Learned estimates of DFT results for known or invented materials:

With ML-DFT-r2SCAN, we obtain for the Ag-Ga-Sn compound Ag9Ga2Sn (P4/mmm) an interband ε2 at 1.25 eV of 21.2. With ML-DFT-r2SCAN, we obtain for NaCaLaYZn2Ga2 (Amm2) an interband ε2 at 1.25 eV of 28.3. With ML-DFT-r2SCAN, we obtain for the Ba-Ir-Al compound Ba3Ir2Al9 (Immm) an interband ε2 at 1.25 eV of 21.4. Calculations on the Zr-Sc-Zn-Ga compound Zr3ScZn3Ga (R-3m) with ML-DFT-r2SCAN yield an interband ε2 at 1.25 eV of 30.2. With ML-DFT-r2SCAN, we obtain for Sc3MgAl4 (R-3m) an interband ε2 at 1.25 eV of 29.6. Calculations on the potassium palladium germanide K2Pd3Ge2 (C2/m) with ML-DFT-r2SCAN yield an interband ε2 at 1.25 eV of 13.8. With ML-DFT-r2SCAN, we obtain for Mg4RhPdIn2 (P-6m2) an interband ε2 at 1.25 eV of 11.3. Calculations on Zr2MnTl2Te6O (P4/mmm) with ML-r²SCAN+rVV10 yield an interband ε2 at 1.25 eV of 6.4. Calculations on Mg2Ge (P-62m) with ML-DFT-r2SCAN yield an interband ε2 at 1.25 eV of 6.6. With ML-DFT-r2SCAN, we obtain for the Hf-Rh-Au-In compound HfRhAuIn (F-43m) an interband ε2 at 1.25 eV of 16.2. Calculations on the Ag-Sn-Pt-Au compound AgSnPtAu (Pmmn) with ML-DFT-r2SCAN yield an interband ε2 at 1.25 eV of 24.2. Calculations on the Pt-Mn compound PtMn2 (P6/mmm) with ML-DFT-r2SCAN yield an interband ε2 at 1.25 eV of 22.2. Calculations on the Ti-Nb-Mo compound Ti2Nb6Mo (P-1) with ML-DFT-r2SCAN yield an interband ε2 at 1.25 eV of 30.4. With ML-DFT-r2SCAN, we obtain for the tungsten manganese carbide W5MnC6 (P-62m) an interband ε2 at 1.25 eV of 15.9. Calculations on the Ca-Pt-Nb compound Ca2Pt15Nb2 (R-3m) with ML-DFT-r2SCAN yield an interband ε2 at 1.25 eV of 42.8. Calculations on the ruthenium arsenide Ru2As (P4/nmm) with ML-DFT-r2SCAN yield an interband ε2 at 1.25 eV of 32.4. With ML-DFT-r2SCAN, we obtain for ScCo3 (P63/mmc) an interband ε2 at 1.25 eV of 39.4. With ML-DFT-r2SCAN, we obtain for the Y-Zr-Pt-Ga compound YZrPt2Ga2 (P-3m1) an interband ε2 at 1.25 eV of 15.5. Calculations on the Mg-V-Ru-Rh compound MgVRuRh (F-43m) with ML-DFT-r2SCAN yield an interband ε2 at 1.25 eV of 44.5. With ML-DFT-r2SCAN, we obtain for the Tb-Cu-Al compound Tb4CuAl12 (P42/nnm) an interband ε2 at 1.25 eV of 31.8. Calculations on LuAgSn (F-43m) with ML-DFT-r2SCAN yield an interband ε2 at 1.25 eV of 10.7. With ML-DFT-r2SCAN, we obtain for the Sc-Zn-Au-Ga compound ScZnAuGa (F-43m) an interband ε2 at 1.25 eV of 36.7. With ML-DFT-r2SCAN, we obtain for the Mg-In-Ag compound Mg8In2Ag (C2/m) an interband ε2 at 1.25 eV of 50.6. With ML-DFT-r2SCAN, we obtain for Sr2CrNi9Ge2Pd3 (P2/m) an interband ε2 at 1.25 eV of 35.3. With ML-DFT-r2SCAN, we obtain for the Zr-Ag-Pt-In compound Zr3Ag2PtIn3 (P-62m) an interband ε2 at 1.25 eV of 28.2. Calculations on Mn4SnN2S (P-6m2) with ML-DFT-r2SCAN yield an interband ε2 at 1.25 eV of 27.3. Calculations on the V-W-Mo compound V3W2Mo3 (Immm) with ML-DFT-r2SCAN yield an interband ε2 at 1.25 eV of 36.6. Calculations on Mg2Ti4ZnCr3Ga8 (Immm) with ML-DFT-r2SCAN yield an interband ε2 at 1.25 eV of 30.8. Calculations on the titanium tantalum germanide Ti2TaGe2 (P4/mbm) with ML-DFT-r2SCAN yield an interband ε2 at 1.25 eV of 27.1. With ML-DFT-r2SCAN, we obtain for the Al-Zn compound Al3Zn5 (I4/mmm) an interband ε2 at 1.25 eV of 19.8. With ML-DFT-r2SCAN, we obtain for the calcium ruthenium palladium hydride Ca2RuPdH6 (P2/m) an interband ε2 at 1.25 eV of 10.3. Calculations on the Sr-Rh-Cu compound Sr3Rh7Cu2 (R-3m) with ML-DFT-r2SCAN yield an interband ε2 at 1.25 eV of 45.9.